Formula	Functional	Remark	Result
amorphous Si63Y28Sc9 oxynitride with 5% N	ML-r²SCAN	a learned potential made the glass	estimated energy gap including band tails 4.14 eV
a-AsSeS (atomic ratio As:Se:S = 43:13:44)	ML-r²SCAN+D3	a learned potential made the glass	estimated bandgap without tail states 1.93 eV
a-GaGeSbTe (atomic ratio Ga:Ge:Sb:Te = 74:15:6:5)	ML-HSE06	a learned potential made the glass	estimated bandgap without tail states 1.70 eV
a-Si–Ta–O–N (28.8 at.% Si, 7.2 at.% Ta, 41 at.% O and 23 at.% N)	ML-HSE06	a learned potential made the glass	estimated energy gap including band tails 3.29 eV
a-Si21.5Al11.3Sr3.6O63.6	ML-r²SCAN	a learned potential made the glass	estimated energy gap including band tails 4.54 eV
a-Si–Ti–O–N (17.4 at.% Si, 16.7 at.% Ti, 61.3 at.% O and 4.6 at.% N)	ML-r²SCAN	a learned potential made the glass	estimated energy gap including band tails 2.59 eV
a-GaGeSi (atomic ratio Ga:Ge:Si = 16:9:75)	ML-HSE06	a learned potential made the glass	estimated bandgap without tail states 2.02 eV
a-GeSiSeS (atomic ratio Ge:Si:Se:S = 8:29:38:25)	ML-r²SCAN+D3	a learned potential made the glass	estimated bandgap without tail states 2.34 eV
amorphous Y–Si–Mg–O (21.2 at.% Y, 13.6 at.% Si, 3 at.% Mg and 62.1 at.% O)	ML-r²SCAN	a learned potential made the glass	estimated energy gap including band tails 4.48 eV
a-GaAsTeSe (atomic ratio Ga:As:Te:Se = 43:8:17:32)	ML-HSE06	a learned potential made the glass	estimated bandgap without tail states 2.11 eV
a-GaGeAsTe (atomic ratio Ga:Ge:As:Te = 10:6:42:42)	ML-r²SCAN+D3	a learned potential made the glass	estimated bandgap without tail states 1.10 eV
a-AsSeS (atomic ratio As:Se:S = 40:12:48)	ML-r²SCAN+D3	a learned potential made the glass	estimated bandgap without tail states 1.97 eV